Surrogate-model predictions

Nb2O5 (100) on a Cr2O3 (01-12) substrate by surrogate r²SCAN+rVV10 => ideal work of separation 2.71 J/m2
Ni3Sn4 (100) on a CaO2 (001) substrate by surrogate r²SCAN+rVV10 (remark: this method failed a lab check: work of separation) => ideal work of separation 2.11 J/m2